Within ML-DFT (r2SCAN), Ba6YZr3Co4Sn2 (Cm) is found to have a shear modulus of 13.0 GPa.